Estimates, from a fitted model

For each compound: ML-estimated band gap [electron-volts]; ML-estimated volume per atom [Å³]; ML-estimated formation enthalpy [eV/atom]; ML-estimated modulus of elasticity [GPa]; ML-estimated bulk modulus B [gigapascals]
Lu<sub>0.2</sub>Nd<sub>0.8</sub>VO<sub>4</sub> is 3.56, 14.13, -3.2, 122, 120
NaZrCuO<sub>3</sub> is 3.07, 13.50, -2.5, 100, 90
AgHg<sub>2</sub>InSe<sub>4</sub> is 0.43, 27.8, -0.34, 38.7, 47.7
LaYb<sub>0.9</sub>Y<sub>0.1</sub>O<sub>3</sub> is 4.07, 14.81, -3.8, 171, 138
CaTaS<sub>2.25</sub>Zn<sub>0.75</sub> is 1.11, 19.44, -1.4, 117, 83
Mo0.84W0.16S2 (P63/mmc) is 1.93, 17.65, -1.0, 98, 54
Ba<sub>1.96</sub>Ca<sub>0.04</sub>NiWO<sub>6</sub> is 3.21, 13.08, -2.6, 191, 147
NdHoWO<sub>6</sub> is 3.77, 13.40, -3.2, 160, 145
PTeI is 1.57, 31.9, -0.05, 29.2, 20.3
ZnInAlSe4 (I-4) is 2.54, 25.3, -0.9, 57, 41.7
Ni<sub>0.74</sub>Cu<sub>0.26</sub>Fe<sub>2</sub>S<sub>4</sub> is 0.21, 16.18, -0.54, 94, 88
BaHgSiS4 (Fdd2) is 3.32, 25.6, -1.2, 44.9, 36.9
Zn<sub>0.9</sub>P<sub>0.1</sub>N is 2.30, 11.19, -0.20, 193, 164
AgHgAsSe<sub>3</sub> is 1.44, 24.4, -0.17, 34.1, 30.5
CdMoO6Sr2 is 2.71, 13.57, -2.5, 129, 127
Be0.5Hg0.5S is 2.49, 18.80, -0.67, 86, 79
Cu<sub>3</sub>BrSe<sub>4</sub> (I-42m, no. 121) is 1.40, 22.4, -0.28, 41.6, 45.4
Tl0.5Cs0.5BF4 is 7.23, 16.35, -3.0, 18.0, 15.2
Ba<sub>2</sub>TmSbO<sub>6</sub> is 4.32, 14.69, -3.1, 214, 152
Ti<sub>2</sub>SnO<sub>6</sub> is 3.25, 10.91, -2.8, 284, 205
Cs<sub>2</sub>AgBiBr<sub>1.36</sub>F<sub>4.64</sub> is 3.07, 23.6, -2.1, 34.0, 36.1
Cs<sub>2</sub>SnBr<sub>0.2</sub>Cl<sub>5.8</sub> is 4.46, 31.1, -1.8, 13.5, 10.1
In<sub>0.32</sub>Ga<sub>0.68</sub>As (F-43m, no. 216) is 0.98, 24.2, -0.36, 95, 68
Al<sub>2</sub>W<sub>2</sub>O<sub>7</sub> is 1.46, 9.94, -2.6, 322, 227
SrLaAgS3 is 2.71, 24.3, -1.9, 73, 55
Sb<sub>2</sub>PS<sub>2</sub> is 1.48, 24.7, -0.20, 33.8, 25.5
K<sub>2</sub>VSi<sub>3</sub>O<sub>9</sub> (P-3c1, no. 165) is 2.94, 13.59, -2.9, 99, 62
Dy<sub>2</sub>Hf<sub>2</sub>S<sub>7</sub> is 1.63, 21.2, -2.0, 107, 85
DyCdAsO is 1.61, 18.85, -1.9, 99, 87
RbBeH5INF4 is 5.72, 14.26, -1.7, 21.0, 17.1
CsBiTe<sub>2</sub> is 0.54, 40.3, -0.63, 36.6, 26.2
Ga<sub>0.4</sub>In<sub>0.6</sub>N is 1.61, 13.68, -0.32, 188, 151